Surrogate-model predictions

crystal, theory, remark, interface separation energy [J m-2]
Ce(001)–HfO2(111) (baddeleyite type) interface, ML-r2SCAN+rVV10, this method failed a lab check: a work of adhesion's change between two substrates, 1.8